Calculated results with some random noise added

## α-quartz SiO2 (P3221), nearest-neighbour pair of substitutional Mg on the Si site and the P-on-Si substitution
approximate HSE06 results
remark: the host may rearrange around Mg_Si(0)
charge-neutral pair binding energy: 5.94 eV

## Si-I, nitrogen atom occupying a silicon site paired with a fluorine interstitial
approximate HSE06 results
complex binding energy for total charge 0: 2.28 eV

## θ-Al2O3, Al vacancy as a nearest neighbour of Hf substituting for Al
approximate HSE06 results
remark: v_Al(-3) may not be converged
energy released by the reaction Hf_Al(+1) + v_Al(-3) → Hf_Al–v_Al(-2): 2.08 eV

## wurtzite AlN (P63mc), Mg at a site normally held by Al next to the S_N substitutional defect
approximate HSE06 results
binding energy (positive if they attract) (Mg_Al(-1) + S_N(+1) → Mg_Al–S_N(0)): 0.79 eV

## monoclinic HfO2, nearest-neighbor pair of a Cu_i interstitial and S in place of one O atom
approximate HSE06 results
remark: the host may rearrange around S_O–Cu_i(+8); S_O–Cu_i(+8) may not be converged; the host may rearrange around S_O(+6); S_O(+6) may not be converged; a level of S_O–Cu_i may be missing
binding energy of the pair in charge state +8: -2.33 eV

## wurtzite GaN (P63mc), complex of aluminum at a gallium site and a Ca_Ga substitution
approximate HSE06 results
binding energy of the complex formed via Al_Ga(0) + Ca_Ga(0) → Al_Ga–Ca_Ga(0): 0.14 eV

## 4H-SiC, nearest-neighbour pair of one P atom in place of a host Si atom and Be at a site normally held by Si
approximate HSE06 results
binding energy associated with Be_Si(-2) + P_Si(+1) → Be_Si–P_Si(-1): 0.93 eV